# Learned estimates of DFT results for real and hypothetical materials

Task: estimate the ML-DFT-r2SCAN result for La$_{3}$Cu$_{8}$ in Immm, #71.
Answer: perceptual lightness L* 79.6

Q: What does ML-DFT-HSE06 give for nickel incorporated on the magnesium sublattice (Ni$_{\mathrm{Mg}}$) in Mg$_{2}$ZnSe$_{2}$S in Cmc2$_{1}$, #36 (remark: further charges may be stable)?
A: The (0/−1) thermodynamic transition level below the conduction band edge is 0.99 eV.

Task: estimate the ML-DFT-r2SCAN result for Co2MoAl in R-3.
Answer: predicted electronic band gap E$_{g}$ with SOC included 0.00 eV

Q: What does ML-DFT-r2SCAN give for Dy$_{2}$Pd$_{2}$Pb in P4/mbm, #127?
A: The plasma frequency along the direction where it is highest is 5.21 eV.